Machine-learning estimates, not calculations

ML-estimated HSE06 hybrid DFT predicts that carbon at the gallium position complexed with a native gallium interstitial in gallium nitride (GaN) (remark: shallow levels aren't counted) has a charge-state transition level (2+/4+) referenced to the VBM of 0.95 eV.
estimated HSE06 hybrid DFT predicts that silver at the lanthanum position complexed with manganese at the lanthanum position in rhombohedral lanthanum aluminate (space group No. 167) has an Eb (Ag_La²⁻ + Mn_La²⁻ → (Ag_La-Mn_La)⁴⁻, isolated defects minus complex) of -0.24 eV.
ML-HSE06 hybrid DFT predicts that carbon at the silicon position complexed with phosphorus at the silicon position in sinoite (disilicon dinitride oxide) has an Eb (C_Si²⁻ + P_Si¹⁻ → (C_Si-P_Si)³⁻, isolated defects minus complex) of 0.14 eV.
estimated HSE06 hybrid DFT gives sodium at the titanium position complexed with zinc at the strontium position in antiferrodistortive strontium titanate an Eb (Na_Ti¹⁻ + Zn_Sr¹⁺ → (Na_Ti-Zn_Sr)⁰, isolated defects minus complex) of 0.72 eV.
ML-predicted HSE06 hybrid DFT gives silicon at the hafnium position complexed with zinc at the hafnium position in monoclinic ordered Hf₀.₅Zr₀.₅O₂ (space group No. 7) (ordered alloy) an Eb (neutral pair from neutral constituents, isolated defects minus complex) of 1.11 eV.
ML-HSE06 hybrid DFT predicts that the cobalt interstitial complexed with the vanadium interstitial in silicon (Si) (remark: shallow levels aren't counted) has a charge-state transition level (0/1+) referenced to the VBM of 0.75 eV.
ML-predicted HSE06 hybrid DFT gives Ta migration by the vacancy mechanism in Al2O3 (space group C2/m) (θ-phase, on Al's site, paired with a vacancy of Al, charge -1) a migration barrier of 3.04 eV.
estimated HSE06 hybrid DFT predicts that tin at the zirconium position complexed with the nitrogen interstitial in monoclinic zirconia has an Eb (EF at the CBM, isolated defects minus complex) of -0.43 eV.
ML-predicted HSE06 hybrid DFT gives chlorine at the nitrogen position complexed with a native nitrogen interstitial in aluminum nitride (AlN) an Eb (EF at the CBM, isolated defects minus complex) of 2.22 eV.
estimated HSE06 hybrid DFT gives magnesium at the silicon position complexed with silicon on the carbon site in 4H-silicon carbide (remark: shallow levels aren't counted) a charge-state transition level (0/2+) referenced to the VBM of 0.92 eV.
surrogate HSE06 hybrid DFT gives Mg on Si's site next to Se on N's site in β-Si3N4 (space group P63/m) (remark: shallow levels aren't counted) a charge-state transition level (1+/2+) referenced to the VBM of 0 eV.
ML-estimated HSE06 hybrid DFT predicts that indium at the molybdenum position complexed with niobium at the molybdenum position in 2H-molybdenum disulfide (remark: shallow levels aren't counted) has a charge-state transition level (2-/1-) referenced to the VBM of 0.34 eV.
estimated HSE06 hybrid DFT gives nitrogen at the oxygen position complexed with the cobalt interstitial in baddeleyite-type hafnium oxide (remark: shallow levels aren't counted) an acceptor ionization energy (1-/0) of 4.47 eV.
ML-predicted r2SCAN meta-GGA gives Mo migration by the interstitial mechanism in HfSiO4 (space group I41/amd) (zircon-type, charge +3) a migration barrier of 1.08 eV.
ML-estimated HSE06 hybrid DFT gives diffusion of indium-site iron via indium vacancies in bixbyite indium oxide (net charge -4) a migration barrier of 1.89 eV.
estimated HSE06 hybrid DFT gives silver at the silicon position complexed with zinc at the silicon position in low quartz (silica) (remark: shallow levels aren't counted) a charge-state transition level (4-/3-) referenced to the VBM of 4.19 eV.
ML-predicted HSE06 hybrid DFT gives strontium at the tin position complexed with tantalum at the tin position in rutile tin dioxide (space group No. 136) an Eb (Sr_Sn⁰ + Ta_Sn¹⁺ → (Sr_Sn-Ta_Sn)¹⁺, isolated defects minus complex) of 0.59 eV.
ML-estimated HSE06 hybrid DFT gives hafnium at the zirconium position complexed with tantalum at the zirconium position in zircon (ZrSiO₄) (remark: shallow levels aren't counted) a charge-state transition level (2-/1-) under the CBM of 0.17 eV.
ML-predicted r2SCAN meta-GGA gives diffusion of yttrium-site manganese via yttrium vacancies in rhombohedral yttrium oxyfluoride (singly positive) a migration barrier of 3.36 eV.
surrogate HSE06 hybrid DFT gives carbon at the oxygen position complexed with magnesium at the titanium position in rutile titanium dioxide (space group No. 136) an Eb (neutral pair from neutral constituents, isolated defects minus complex) of 4.75 eV.
estimated HSE06 hybrid DFT gives fluorine at the oxygen position complexed with the chromium interstitial in magnesium oxide (MgO) (remark: shallow levels aren't counted) a charge-state transition level (1+/2+) referenced to the VBM of 4.3 eV.
ML-estimated r2SCAN meta-GGA gives N migration by the interstitial mechanism in GeO2 (space group P3121) (α-quartz, charge 0) a migration barrier of 1.35 eV.
estimated HSE06 hybrid DFT gives hafnium at the beryllium position complexed with a beryllium-site vacancy in alpha-beryllium oxide an Eb (Hf_Be⁰ + V_Be²⁻ → (Hf_Be-V_Be)²⁻, isolated defects minus complex) of 0.9 eV.
surrogate HSE06 hybrid DFT predicts that antimony at the zinc position complexed with the hydrogen interstitial in monoclinic IGZO (InGaZnO₄) (space group No. 10) (ordered alloy) has an Eb (neutral pair from neutral constituents, isolated defects minus complex) of -0.18 eV.
estimated HSE06 hybrid DFT predicts that barium at the gallium position complexed with tin at the gallium position in gallium arsenide (GaAs) has an Eb (Ba_Ga¹⁻ + Sn_Ga¹⁺ → (Ba_Ga-Sn_Ga)⁰, isolated defects minus complex) of 0.28 eV.
ML-estimated HSE06 hybrid DFT gives silicon diffusing interstitially in β-gallium oxide (doubly positive) a migration barrier of 1.04 eV.